formula & symmetry & system & method & remark & result \\
\hline
SnS2 & P-3m1 & N on S's site, in the growth that favours it most & ML-r²SCAN+rVV10 with HSE06 band edges & further charges may be stable & defect formation energy at mid-gap 3.2 eV \\
Sr$_{0.5}$Ba$_{0.5}$TiO$_{3}$/Sr$_{0.5}$Ba$_{0.5}$ZrO$_{3}$ heterojunction (substrate: PbHfO$_{3}$(001)) & - & - & an ML model of a dielectric-dependent hybrid + SOC & this method failed a lab check & CBM of the second layer relative to the first layer 1.6 eV \\